These calculated values have been blurred a little, so none is exact

hafnon, HfSiO4, F on O's site next to Ti on Hf's site
functional: approximate HSE06
remark: some electrons of F_O–Ti_Hf(-4) may be the host's own
charge transition level (-3/-4) below the conduction band minimum: 0.19 eV

HfO2 [Pca21], C_O-F_O pair
functional: approximate HSE06
location of ε(+2/+1) above the valence band edge: 2.63 eV

4H-SiC, complex of Ga occupying one Si site and a single F interstitial at nearest-neighbour separation
functional: approximate HSE06
stabilization energy of the pair in Ga_Si(-1) + F_i(-1) → Ga_Si–F_i(-2): -0.56 eV

monoclinic ZrO2 [P21/c], nearest-neighbour pair of one Si atom in place of a host Zr atom and a single Ta atom replacing Zr
functional: approximate HSE06
binding energy (positive if they attract) (Fermi level at mid-gap): 0.55 eV

zinc-blende InP, 1NN complex of substitutional P on the In site with N at a site normally held by P
functional: approximate HSE06
energy gain upon N_P(0) + P_In(0) → N_P–P_In(0): 0.05 eV

silicon, interstitially diffusing He carrying total charge 0
functional: approximate r2SCAN
kinetic barrier to long-range diffusion (in all three dimensions): 0.41 eV

wurtzite AlN, one Si atom in place of a host Al atom next to substitutional Hf on the Al site
functional: approximate HSE06
energy gain upon Hf_Al(-1) + Si_Al(+1) + e⁻ → Hf_Al–Si_Al(-1): 1.37 eV

ZnTe [F-43m], N on Te's site next to N on Te's site
functional: approximate HSE06
remark: the host may rearrange around N_Te–N_Te(+2)
position of the +2/-2 level above the VBM: 0.06 eV

alpha-Al2O3 [R-3c], first-neighbour pair formed by substitutional Zn on the Al site and substitutional Ti on the Al site
functional: approximate HSE06
+2/+1 thermodynamic level (from VBM): 0.3 eV

GeO2, interstitial Na, q = +1, α-quartz
functional: approximate HSE06
remark: 1 of the search's elastic bands or relaxations gave no result, which could hide a lower path
migration barrier (along [0 0 1]): 0.24 eV

MgO [Fm-3m], first-neighbour pair formed by N substituting for O and Sc occupying one Mg site
functional: approximate HSE06
remark: N_O(+4) may not be converged
pair binding energy for a Fermi level at the valence band's top: -1.57 eV

TiO2, +1 state of Br atom at an interstitial site, anatase
functional: approximate r2SCAN
activation energy for migration (in all three dimensions): 0.58 eV